Estimated by a model fitted to DFT

At the estimated r2SCAN+rVV10 level, MoP(0001) covered by FeNi(001) shows a work of separation per unit area of 4.93 J/m^2.